Calculated results with some random noise added

Aluminum-site carbon neighboring oxygen-site fluorine in corundum (Al2O3) was studied in approximate HSE06 (remark: C_Al–F_O can rearrange into a lower defect), where its charge-state transition level (2+/1+) referenced to the VBM equals 4.38 eV.
Si on N's site next to interstitial H in β-Si3N4 (P63/m) was studied in approximate HSE06, where its charge-state transition level (0/2−) referenced to the VBM equals 4.02 eV.
Within approximate HSE06, a tellurium substitutional neighboring a carbon interstitial in diamond cubic Si (remark: the host may rearrange around Te_Si–C_i(+1)) is found to have a charge-state transition level (2+/1+) referenced to the VBM of 0.68 eV.
C on Ge's site next to S on Ge's site in diamond-cubic Ge (Fd-3m) was studied in approximate HSE06, where its charge-state transition level (1+/0) referenced to the VBM equals 0.45 eV.
Within approximate HSE06, P on N's site next to interstitial H in wurtzite GaN (P63mc) is found to have a charge-state transition level (1+/1−) referenced to the VBM of 2.43 eV.
As on Si's site next to As on Si's site in alpha-quartz SiO2 (P3221) was studied in approximate HSE06 (remark: the host may rearrange around As_Si–As_Si(0)), where its charge-state transition level (2+/0) referenced to the VBM equals 2.83 eV.
P on Si's site next to a vacancy of Hf in HfSiO4 (I41/amd) was studied in approximate HSE06 (remark: the host may rearrange around P_Si–v_Hf(+2); the host may rearrange around P_Si–v_Hf(+1); P_Si–v_Hf can rearrange into a lower defect), where its charge-state transition level (2+/1+) referenced to the VBM equals 1 eV.
N on O's site next to a vacancy of Sc in cubic Sc2O3 (Ia-3) was studied in approximate HSE06, where its charge-state transition level (3−/4−) referenced to the VBM equals 3.94 eV.
Within approximate HSE06, aluminum-site germanium neighboring aluminum-site zirconium in wurtzite AlN is found to have a charge-state transition level (0/1−) referenced to the VBM of 5.23 eV.
Within approximate HSE06, silicon-site aluminum neighboring silicon-site phosphorus in sinoite (Si2N2O) is found to have a charge-state transition level (1+/0) referenced to the VBM of 0.11 eV.
Hafnium-site scandium neighboring hafnium-site tantalum in polar orthorhombic HfO2 (#29) was studied in approximate HSE06, where its charge-state transition level (0/1−) referenced to the VBM equals 5.18 eV.
Within approximate HSE06, selenium-site phosphorus neighboring a tungsten-site vacancy in 2H-WSe2 (remark: P_Se–v_W(-3) may not be converged; P_Se–v_W can rearrange into a lower defect) is found to have a charge-state transition level (2−/3−) referenced to the VBM of 1.31 eV.
An oxygen-site vacancy neighboring a zirconium-site vacancy in m-ZrO2 was studied in approximate HSE06, where its charge-state transition level (2−/3−) referenced to the VBM equals 4.89 eV.
Within approximate HSE06, Li on Zn's site next to N on O's site in wurtzite ZnO (P63mc) (remark: the host may rearrange around Li_Zn–N_O(+4); the host may rearrange around Li_Zn–N_O(+2)) is found to have a charge-state transition level (4+/2+) referenced to the VBM of 0.73 eV.
Within approximate HSE06, carbon-site chlorine in 4H-SiC is found to have a charge-state transition level (3+/2+) referenced to the VBM of 1.51 eV.
Within approximate HSE06, gallium-site copper neighboring arsenic-site silicon in zinc blende GaAs (#216) (remark: Cu_Ga–Si_As can rearrange into a lower defect) is found to have a charge-state transition level (1−/2−) referenced to the VBM of 0.75 eV.
Sulfur-site carbon neighboring sulfur-site chlorine in 2H-MoS2 was studied in approximate HSE06, where its charge-state transition level (0/1−) referenced to the VBM equals 0.56 eV.
C on O's site in HfZrO4 (Pc) (an ordered alloy) was studied in approximate HSE06, where its charge-state transition level (2+/2−) referenced to the VBM equals 3.51 eV.
Within approximate HSE06, yttrium-site silicon in C-type Y2O3 is found to have a charge-state transition level (2+/1+) referenced to the VBM of 0.39 eV.
Oxygen-site fluorine neighboring oxygen-site nitrogen in rock salt MgO was studied in approximate HSE06, where its charge-state transition level (1+/0) referenced to the VBM equals 2.06 eV.
Zinc-site lithium neighboring zinc on the gallium site in InGaZnO4 (#10) (an ordered alloy) was studied in approximate HSE06, where its charge-state transition level (0/1−) referenced to the VBM equals 0.06 eV.
Mg on Ge's site in α-quartz GeO2 (P3121) was studied in approximate HSE06, where its charge-state transition level (1−/2−) referenced to the VBM equals 2.41 eV.
Within approximate HSE06, an arsenic substitutional neighboring a carbon vacancy in cubic diamond (C) is found to have a charge-state transition level (0/1−) referenced to the VBM of 1.05 eV.
Within approximate HSE06, titanium-site aluminum neighboring oxygen-site nitrogen in anatase (TiO2) is found to have a charge-state transition level (1+/2−) referenced to the VBM of 2.16 eV.